## Pbcn BiVO4(010) with a Fm-3m Co(110) overlayer
ML-r2SCAN+rVV10 results
interface dipole: -0.5 eV

## Pna21 CdP2(100) with a F-43m LiZnN(100) overlayer
ML-r2SCAN+rVV10 results
interface dipole: -0.3 eV

## P63mc MgTe(11-20) with a R-3m SnSb2Te4(0001) overlayer
ML-r2SCAN+rVV10 results
interface dipole: -0.6 eV

## P63/mmc MoTe2(0001) with a P42/m La2Pd2O5(110) overlayer
ML-r2SCAN+rVV10 results
interface dipole: -0.7 eV

## Pnma Tl2BeF4(100) with an I-42d CuInS2(103) overlayer
ML-r2SCAN+rVV10 results
interface dipole: 1.1 eV

## Pmc21 InGaN2(100) [wurtzite (11-20)] with a Pm-3m Ti3InN(110) overlayer
ML-r2SCAN+rVV10 results
interface dipole: -0.6 eV

## Fd-3m Si(111) with a Fm-3m Rb2Se(110) overlayer, lattice match 2
ML-r2SCAN+rVV10 results
interface dipole: -3.0 eV

## Fd-3m La2Zr2O7(110) with a P-3m1 CaZn2P2(10-11) overlayer
ML-r2SCAN+rVV10 results
interface dipole: 1.1 eV